Estimates for ideal, clean interfaces

crystal  method  remark  result
Ce(001) in contact with tugarinovite-structured WO2(111)  ML-estimated r2SCAN+rVV10  this method has passed no lab check, and failed one on pairs that react  separation work 2.63 J/m2
ZrRu(100) [Pm-3m]/Ba2ZnO3(001) [C2/c] interface  ML-estimated r2SCAN+rVV10  this method failed a lab check: work of separation  ideal work of separation (W_sep) 1.7 J/m2
LaGa2(0001) [P6/mmm]/SrMg2Bi2(10-11) [P-3m1] interface  ML-estimated r2SCAN+rVV10  this method failed a lab check: work of separation  ideal work of separation (W_sep) 1.15 J/m2
Pd4Se(001) [P-42_1c]/Rb2HgO2(001) [I4/mmm] interface  ML-estimated r2SCAN+rVV10  this method failed a lab check: work of separation  ideal work of separation (W_sep) 0.44 J/m2
YSi(001) [Cmcm]/AlInP2(112) [P-4m2] [zincblende (110)] interface  ML-estimated r2SCAN+rVV10  this method failed a lab check: work of separation  ideal work of separation (W_sep) 1.25 J/m2
NiSi(111) [Pnma]/In(101) [I4/mmm] interface  ML-estimated r2SCAN+rVV10  -  ideal work of separation (W_sep) 2.28 J/m2
YB2(11-20) [P6/mmm]/TaO2(100) [P4_2/mnm] interface  ML-estimated r2SCAN+rVV10  -  ideal work of separation (W_sep) 1.68 J/m2
VB(010) [Cmcm]/InP(100) [F-43m] interface  ML-estimated r2SCAN+rVV10  this method failed a lab check: work of separation  ideal work of separation (W_sep) 3.63 J/m2
ZrSi(001) [Cmcm]/CoSi2(111) [Fm-3m] interface  ML-estimated r2SCAN+rVV10  -  ideal work of separation (W_sep) 2.85 J/m2
Cu3Ge(100) [Pmmn]/Nb2AlC(0001) [P6_3/mmc] interface  ML-estimated r2SCAN+rVV10  -  ideal work of separation (W_sep) 4.24 J/m2
Fe(110) [Im-3m]/ZnCr2O4(100) [Fd-3m] interface  ML-estimated r2SCAN+rVV10  this method failed a lab check: work of separation  ideal work of separation (W_sep) 2.52 J/m2
F-43m BP(100) on I-42m Cu2CdGeTe4(001)  ML-estimated r2SCAN+rVV10  -  ideal work of separation (W_sep) 1.99 J/m2